Surrogate-model predictions

tetragonal ZnGa2Se4(100) covered by fcc Cu(100) by ML-predicted r2SCAN+rVV10 (remark: this method failed a lab check: work of separation) -> work of interfacial separation 0.96 J/m2